1. Mg3Si3As3P2N (P-1): ML-DFT-r2SCAN (remark: without LO-TO splitting) highest-frequency Γ mode without LO–TO splitting 707 1/cm
2. wadeite-type HfK₂Si₃O₉: ML-DFT-r2SCAN (remark: without LO-TO splitting) highest-frequency Γ mode without LO–TO splitting 1159 1/cm
3. SSnTe (P2₁3): ML-DFT-r2SCAN modulus of rigidity (G) 10.4 GPa
4. glassy 57.5MgO–14.9Al₂O₃–27.6SiO₂ (mol%): ML-DFT-r2SCAN (remark: a learned potential made the glass) εs 8.1
5. Fm-3m Th(100) contact to P2₁/c Ba₃P₁₄(011): ML-r2SCAN+rVV10 with HSE06 band edges (remark: this method failed a lab check) Schottky barrier to the conduction band 0.90 eV
6. Cmcm ScSi(001) contact to P6₃/m Si₃N₄(10-10), coincidence cell 3: ML-r2SCAN+rVV10 with HSE06 band edges (remark: this method failed a lab check) Schottky barrier to the conduction band 3.30 eV
7. Ba₃GeTe₄ (Pmn2₁): ML-r2SCAN+rVV10 electron effective mass 0.50 m_0
8. TiRb₂Br₅F (I4mm): ML-r2SCAN+rVV10 hole mass 1.26 m_0
9. Sn₆In₃Mg₉Ca₂ (P2₁/m): ML-DFT-r2SCAN plasma frequency ωp 3.00 eV
10. Na3SnGe2P3 (Cm): ML-DFT-r2SCAN (remark: without LO-TO splitting) highest-frequency Γ mode without LO–TO splitting 374 1/cm
11. Co₂NiZr (P4/mmm): ML-DFT-r2SCAN estimated E_gap 0.00 eV
12. Pm-3m ZrIr3(110) on P42/n Zr3Ge(100): ML-r2SCAN+rVV10 (remark: this method failed a lab check) ideal work of separation 5.53 J/m^2
13. Ni₅Fe(151) slab (Cmmm): ML-DFT-r2SCAN specific surface energy 2.54 J/m^2
14. Zn₂SiAg₄GeS₈(0001) slab (P-31m): ML-DFT-r2SCAN specific surface energy 0.32 J/m^2
15. Hf4V5Ni3Ir3Rh5 (P-3m1): ML-DFT-r2SCAN formation enthalpy -0.60 eV/atom
16. glassy Si₀.₇₁Sc₀.₂₄Y₀.₀₅O₀.₉₄₇N₀.₆₀₅: ML-DFT-HSE06 (remark: a learned potential made the glass) estimated band gap including tail states 4.23 eV
17. film of Fm-3m Au(100) on F-43m ScPtSb(110), coincidence cell 2: ML-r2SCAN+rVV10 (remark: this method failed a lab check) ideal work of separation 2.21 J/m^2
18. C₁₂H₈SV₄O₂ (P-1): ML-DFT-HSE06 estimated E_gap 1.85 eV
19. Hf2Ta2C2AsP (R3m), (10-11) surface: ML-DFT-r2SCAN vacuum work function 4.07 eV
20. Fm-3m CdO(100) on I-4 ZnIn2Te4(100): ML-r2SCAN+rVV10 with HSE06 band edges VBO (film relative to the substrate) 0.02 eV
21. ZnPb₃Cs₆Te (P6₃mc): ML-r2SCAN+rVV10 estimated E_gap 0.56 eV
22. CaCsF₂(001) slab (P4/mmm): ML-DFT-r2SCAN vacuum work function 2.24 eV
23. ML InSe supported on VS₂: ML-r2SCAN+rVV10 unrelaxed work of adhesion 0.25 J/m^2
24. MgSb₂ (C2/c): ML-r2SCAN+rVV10 incompressibility 35.6 GPa